Machine-learning estimates, not calculations

With estimated DFT (r2SCAN), we obtain for migration of the P_O–V_O pair in wurtzite ZnO in P6_3mc (1- charge state) a migration barrier of 2.89 eV.